Within ML-r2SCAN+rVV10, the silicon disulfide (010)/monoclinic alumina(100) interface (remark: this method failed a lab check) is found to have a work of separation of 0.24 J/m².

Within ML-r2SCAN+rVV10, Pnma SrGd2O4(001) on P63/mmc SrAgP(10-10) (remark: this method failed a lab check) is found to have a work of separation of 0.80 J/m².

the zinc orthostannate (001) [spinel (100)]/calcium selenide (100) interface was studied in ML-r2SCAN+rVV10 (remark: this method failed a lab check), where its work of separation equals 1.18 J/m².

the calcium hexafluoroplatinate (01-12)/gallium phosphide (110) interface was studied in ML-r2SCAN+rVV10 (remark: this method failed a lab check), where its work of separation equals 0.49 J/m².

the calcium titanate (010)/thallium chloride (100) interface was studied in ML-r2SCAN+rVV10 (remark: this method failed a lab check), where its work of separation equals 0.56 J/m².

Within ML-r2SCAN+rVV10, Cmce FeSi2(010) on Fd-3m Al3O4(100) (remark: this method failed a lab check) is found to have a work of separation of 1.89 J/m².

Within ML-r2SCAN+rVV10, the zinc(0001)/zinc hexafluorostannate (11-20) interface (remark: this method failed a lab check) is found to have a work of separation of 0.29 J/m².

Within ML-r2SCAN+rVV10, the Ba3P2O8(0001)/cesium peroxide (010) interface (remark: this method failed a lab check) is found to have a work of separation of 0.51 J/m².